formula, symmetry, method, states at the Fermi level [per eV per atom]
LiLaGe2, Pnma, ML-r²SCAN, 0.272
Y4MgPd, F-43m, ML-r²SCAN, 0.98
MgPd4Cu, C2/m, ML-r²SCAN, 0.411
Sn2TaS2, "P63/mmc, #194", ML-r2SCAN+rVV10, 0.305
ScNbCr4, "F-43m, #216", ML-r²SCAN, 0.434
Ba3Cu17InP6, "C2/m, #12", ML-r²SCAN, 0.250
SrPtPd3, "P4/mmm, #123", ML-r²SCAN, 0.84
Y12Al5Ni18Pd5, "P4/mmm, #123", ML-r²SCAN, 0.525